Surrogate-model predictions

* dititanium nitride (111) (P4$_2$/mnm)/platinum monogermanide (101) (Pnma) interface: surrogate r2SCAN+rVV10 work of separation 3.77 J/m²
* Ru$_2$B$_3$(10$\bar{1}$2) (P6$_3$/mmc)/neodymium antimonide (100) (Fm$\bar{3}$m) interface: surrogate r2SCAN+rVV10 work of separation 2.39 J/m²
* Nb$_4$O$_5$(101) (P4$_2$/nmc)/TaNi$_3$(010) (Pmmn) interface: surrogate r2SCAN+rVV10 work of separation 3.28 J/m²
* Co$_2$FeAl(111) (Fm$\bar{3}$m)/LiTl(100) (Pm$\bar{3}$m) interface: surrogate r2SCAN+rVV10 work of separation 2.45 J/m²
* Fm-3m ThP(100) on Ibam SiSe2(110): surrogate r2SCAN+rVV10 (remark: this method failed a lab check: work of separation) work of separation 0.47 J/m²
* lead(001)–yttrium tantalate (010) interface: surrogate r2SCAN+rVV10 (remark: this method failed a lab check: a work of adhesion's change between two substrates) work of separation 0.4 J/m²
* SrPd$_2$(110) (Fd$\bar{3}$m)/SrTl(110) (Pm$\bar{3}$m) interface: surrogate r2SCAN+rVV10 work of separation 1.93 J/m²
* lithium telluride (110) (Fm$\bar{3}$m)/copper indium telluride (110) (I$\bar{4}$2d) interface: surrogate r2SCAN+rVV10 work of separation 0.79 J/m²
* Fd-3m MgCu2(110) on Cmce CoGe2(201): surrogate r2SCAN+rVV10 work of separation 2.6 J/m²
* Pnnm NiSb2(101) on Imma Zn2SnO4(010) [spinel (110)]: surrogate r2SCAN+rVV10 (remark: this method failed a lab check: work of separation) work of separation 1.68 J/m²
* Pd$_7$Se$_2$(001) (P2$_1$/c)/LaPd$_3$(100) (Pm$\bar{3}$m) interface: surrogate r2SCAN+rVV10 work of separation 2.7 J/m²
* Fm-3m Fe3Al(111) on R3m NiS(02-21): surrogate r2SCAN+rVV10 work of separation 3.22 J/m²
* P63/mmc CuS(0001) on Pmn21 Cu3PSe4(010): surrogate r2SCAN+rVV10 (remark: this method failed a lab check: work of separation) work of separation 0.76 J/m²
* tungsten disilicide (001) (I4/mmm)/YPt$_2$(111) (Fd$\bar{3}$m) interface: surrogate r2SCAN+rVV10 work of separation 3.88 J/m²
* gold(111)–zinc fluoride (110) interface: surrogate r2SCAN+rVV10 (remark: this method failed a lab check: a work of adhesion's change between two substrates) work of separation 0.47 J/m²
* I41/amd TiO2(112) on Aem2 Bi2TeO5(100): surrogate r2SCAN+rVV10 work of separation 0.52 J/m²
* Ba$_5$Nb$_4$O$_{15}$(0001) (P$\bar{3}$m1)/sodium nitrate (10$\bar{1}$1) (R$\bar{3}$c) interface: surrogate r2SCAN+rVV10 work of separation 0.58 J/m²
* I41md TaAs(103) on R-3m RbLaS2(0001): surrogate r2SCAN+rVV10 (remark: this method failed a lab check: work of separation) work of separation 0.37 J/m²
* ScPt$_3$(111) (Pm$\bar{3}$m)/strontium titanate (110) (Pm$\bar{3}$m) interface: surrogate r2SCAN+rVV10 (remark: this method failed a lab check: work of separation) work of separation 1.4 J/m²
* cuprous chromite (1$\bar{1}$02) (R$\bar{3}$m)/silver aluminum selenide (101) (I$\bar{4}$2d) interface: surrogate r2SCAN+rVV10 work of separation 1.29 J/m²
* NbPd$_3$(001) (I4/mmm)/osmium(0001) (P6$_3$/mmc) interface: surrogate r2SCAN+rVV10 work of separation 5.55 J/m²
* ScNi$_2$(111) (Fd$\bar{3}$m)/thulium(0001) (P6$_3$/mmc) interface: surrogate r2SCAN+rVV10 work of separation 3.7 J/m²
* I4/mcm SrS2(112) on I41/amd NbBO4(110): surrogate r2SCAN+rVV10 work of separation 0.74 J/m²
* yttrium disilicide (11$\bar{2}$0) (P6/mmm)/Sr$_2$Nb$_5$O$_9$(001) (P4/mmm) interface: surrogate r2SCAN+rVV10 work of separation 1.14 J/m²